Estimates for ideal, clean interfaces

ML-estimated r2SCAN+rVV10 gives Pm-3m ErMg(111) with a P63/mmc Ru(10-10) overlayer a work of separation of 3.99 J/m². ML-estimated r2SCAN+rVV10 predicts that Fm-3m Ag(111) on P-6m2 GaSe(0001) (remark: this method failed a lab check: work of separation) has a work of separation of 0.53 J/m². ML-estimated r2SCAN+rVV10 predicts that R3m BaTiO3(11-20) with a Pm-3m ThRh3(110) overlayer (remark: this method failed a lab check: work of separation) has a work of separation of 1.96 J/m². ML-estimated r2SCAN+rVV10 gives P-6m2 TaN(10-10) on Cmcm AgCuS(010) (remark: this method failed a lab check: work of separation) a work of separation of 0.53 J/m². ML-estimated r2SCAN+rVV10 gives Cmcm FeAl6(111) on Im-3m Fe(110) a work of separation of 3.98 J/m². ML-estimated r2SCAN+rVV10 gives P63/mmc PdTe(10-10) with a Fm-3m NdSe(100) overlayer a work of separation of 1.23 J/m². ML-estimated r2SCAN+rVV10 gives Cmcm FeAl6(001) with a Pm-3m Ba3SnO(111) overlayer a work of separation of 1.7 J/m². ML-estimated r2SCAN+rVV10 gives CaSnO3(001) covered by Al(111) (remark: this method failed a lab check: a work of adhesion's change between two substrates) a work of separation of 1.94 J/m².